Crystal; Symmetry; System; Method; Remark; Result
cubic Li2AgSb(110) grown on hexagonal ZnS(10-10) [4H polytype]; -; -; ML-r2SCAN+rVV10 with HSE06 band edges; -; valence band offset of the film with respect to the substrate 2.70 eV
cerium silver fluoride CeAgF5; C2/c; (010) surface plane, from the bulk band edges; ML-r2SCAN; -; valence band maximum below the vacuum level 6.93 eV
Fm-3m Co(110) on Im-3 IrAs3(110), fit 3; -; -; ML-r2SCAN+rVV10 with HSE06 band edges; this method failed a lab check; n-SBH 0.98 eV
Mg2TaO3; R-3c; -; ML-r2SCAN; -; modulus of rigidity 127 GPa